Task: estimate the ML-DFT-r2SCAN result for a (100) slab of Rb3InO3 (rubidium indium oxide) (space group #14).
Answer: ionization energy 2.9 eV

Task: estimate the ML-r²SCANh result for Ac2TiP2N6 (space group #166).
Answer: enthalpy of formation -1.4 eV atom⁻¹

Q: What does ML-r²SCAN+rVV10 with HSE06 band edges give for a V2AlC(0001) [P63/mmc] contact to NaBr(100) [Fm-3m] (remark: this method failed a lab check)?
A: The Ec − EF at the interface is 0.6 eV.

Task: estimate the ML-r²SCAN+rVV10 with HSE06 band edges result for P63/mmc CrSb(10-10) on I222 Ag2BaSnSe4(001) (remark: this method failed a lab check).
Answer: Ec − EF at the interface 0.7 eV

Task: estimate the ML-DFT-r2SCAN result for a (10-13) slab of LaMg3Zn3 intermetallic (space group #176).
Answer: E_surf 0.9 J/m^2

Task: estimate the ML model of a dielectric-dependent hybrid with spin–orbit coupling result for the β-AlIn0.5Ga0.5O3/β-AlIn0.25Ga0.75O3 heterojunction on β-Ga2O3(010) (remark: this method failed a lab check).
Answer: VBO (β-AlIn0.5Ga0.5O3 − β-AlIn0.25Ga0.75O3) 0.0 eV

Task: estimate the ML-DFT-r2SCAN result for the (Ca_Si + Si_Ca) defect complex in Ca5Si3 (calcium silicide) (space group #140) (charge: 0).
Answer: swap energy ΔE_swap for two nearby atoms 3.4 eV

Q: What does ML-r²SCAN+rVV10 give for 1L HfS2/Bi(0001)?
A: The work of separation without relaxation is 0.3 J/m^2.